Surrogate-model predictions

Hf3Te2(001)/LaTe(100) interface
functional: ML-predicted r²SCAN+rVV10
work of separation: 0.62 J/m²

Ni(001) on LaScO3(100) (orthorhombic perovskite structure)
functional: ML-predicted r²SCAN+rVV10
remark: this method failed a lab check: a work of adhesion's change between two substrates
work of separation: 1.79 J/m²

Na(110) on GeO2(0001) (quartz structure)
functional: ML-predicted r²SCAN+rVV10
remark: this method failed a lab check: a work of adhesion's change between two substrates
work of separation: 0.77 J/m²

Fm-3m Ac(111) on Pm-3m ErMg(111)
functional: ML-predicted r²SCAN+rVV10
work of separation: 1.77 J/m²

Mo(111)/Tc(0001) interface
functional: ML-predicted r²SCAN+rVV10
work of separation: 4.69 J/m²

LiZn(111)/WC(10-11) interface
functional: ML-predicted r²SCAN+rVV10
work of separation: 2.68 J/m²

Cu2SnTe3(010)/Cu(110) interface
functional: ML-predicted r²SCAN+rVV10
work of separation: 1.71 J/m²

SrSi6N8(010)/cubic HfO2(111) interface
functional: ML-predicted r²SCAN+rVV10
work of separation: 2.45 J/m²

FeNi(001)/ZrRh3(111) interface
functional: ML-predicted r²SCAN+rVV10
work of separation: 4.35 J/m²

P63/mmc TiSe(10-10) on Fddd BaAu2P4(001)
functional: ML-predicted r²SCAN+rVV10
remark: this method failed a lab check: work of separation
work of separation: 1.47 J/m²

bcc W(110)/FeSn(0001) interface
functional: ML-predicted r²SCAN+rVV10
work of separation: 4.71 J/m²

LiPd(10-10)/Ru(10-11) interface
functional: ML-predicted r²SCAN+rVV10
work of separation: 3.79 J/m²

Pm-3m PrCd(100) on Fm-3m NdS(100)
functional: ML-predicted r²SCAN+rVV10
work of separation: 1.17 J/m²

HfRu(110)/RbHoS2(11-20) interface
functional: ML-predicted r²SCAN+rVV10
remark: this method failed a lab check: work of separation
work of separation: 1.48 J/m²

Ag3Sn(100)/LaAsTe(100) interface
functional: ML-predicted r²SCAN+rVV10
remark: this method failed a lab check: work of separation
work of separation: 0.85 J/m²

P213 PdGa(110) on R-3m Al4C3(0001)
functional: ML-predicted r²SCAN+rVV10
remark: this method failed a lab check: work of separation
work of separation: 1.38 J/m²

MoB2(01-12)/AlTi4N3(0001) interface
functional: ML-predicted r²SCAN+rVV10
work of separation: 4.35 J/m²

BaAg2(112)/TbTe(100) interface
functional: ML-predicted r²SCAN+rVV10
work of separation: 0.97 J/m²

TiSb2(110)/Er2O2Se(0001) interface
functional: ML-predicted r²SCAN+rVV10
remark: this method failed a lab check: work of separation
work of separation: 0.96 J/m²

Ba2Nb5O9(001)/CsAu(100) interface
functional: ML-predicted r²SCAN+rVV10
remark: this method failed a lab check: work of separation
work of separation: 0.71 J/m²

I41md NbAs(103) on C2/m Al2O3(100)
functional: ML-predicted r²SCAN+rVV10
remark: this method failed a lab check: work of separation
work of separation: 0.37 J/m²

Pd3B(001)/monoclinic MoO2(100) interface
functional: ML-predicted r²SCAN+rVV10
work of separation: 1.49 J/m²

LiZn(111)/tetragonal GeO2(100) interface
functional: ML-predicted r²SCAN+rVV10
remark: this method failed a lab check: work of separation
work of separation: 1.17 J/m²

Cmcm CaSO4(001) on Pnma CaH2(001)
functional: ML-predicted r²SCAN+rVV10
work of separation: 0.43 J/m²

Nb(110)/Ta5B6(010) interface
functional: ML-predicted r²SCAN+rVV10
work of separation: 5.89 J/m²

HfB12(100)/Rh(111) interface
functional: ML-predicted r²SCAN+rVV10
work of separation: 5.13 J/m²

P63/mmc Nd(0001) on P-4m2 HgCdTe2(100) [zincblende (110)]
functional: ML-predicted r²SCAN+rVV10
remark: this method failed a lab check: work of separation
work of separation: 1.84 J/m²

Mg(0001)/Nb3Au(110) interface
functional: ML-predicted r²SCAN+rVV10
work of separation: 2.68 J/m²

P63/mmc Ru(0001) on Pnnm InS(100)
functional: ML-predicted r²SCAN+rVV10
remark: this method failed a lab check: work of separation
work of separation: 1.93 J/m²

Hf2Ge(211)/Tm(0001) interface
functional: ML-predicted r²SCAN+rVV10
work of separation: 2.87 J/m²

Ta2N(10-10)/Mo2C(010) interface
functional: ML-predicted r²SCAN+rVV10
work of separation: 7.01 J/m²

IrGe(101)/Ba2CaWO6(112) interface
functional: ML-predicted r²SCAN+rVV10
remark: this method failed a lab check: work of separation
work of separation: 1.33 J/m²